ML-DFT (r2SCAN) predicts that Mg₂Si₂AsP₃ (No. 5) has a n_max − n_min of 0.063.

ML-r²SCAN with HSE06 band edges predicts that the Cu_{Na} defect in sodium copper oxide (NaCuO) (No. 139) (at the chemical potential limit most favorable to the defect) (remark: further charges may be stable) has an E_f(q = 0, E_F = E_VBM) of 0.52 eV.